Machine-learning estimates (not calculations):

[ML-r²SCAN] Ti₄In₅Al (P4/m, No. 83): intraband plasma frequency = 2.5 eV
[ML-r²SCAN] Cr₃₇Te₃₆ (P3, No. 143): intraband plasma frequency = 0.7 eV
[ML-r²SCAN] SrCa₄Mg (P4/mmm, No. 123): intraband plasma frequency = 3.8 eV
[ML-r²SCAN] V₃Si (I4/mmm, No. 139): intraband plasma frequency = 3.7 eV